These calculated values have been blurred a little, so none is exact

At the approximate HSE06 level, Ta at the Hf position adjacent to N at the O position (TaHf–NO) in hafnium(IV) oxide [Pca21] (remark: the host may rearrange around N_O–Ta_Hf(+6); N_O–Ta_Hf(+6) may not be converged) shows a transition level below conduction band (+6/+4) of 5.17 eV. At the approximate HSE06 level, Mn at the Ga position adjacent to In at the Ga position (MnGa–InGa) in wurtzite gallium mononitride shows a transition level below conduction band (+1/0) of 2.78 eV. At the approximate HSE06 level, N at the O position adjacent to N at the O position (NO–NO) in α-quartz silicon(IV) oxide [P3221] (remark: the host may rearrange around N_O–N_O(0); N_O–N_O(0) may not be converged) shows a transition level below conduction band (0/-1) of 3.2 eV. At the approximate HSE06 level, an interstitial F atom adjacent to Mg at the Si position (F_i–Mg_Si) in 4H-carborundum shows a transition level below conduction band (-1/-3) of 0.87 eV.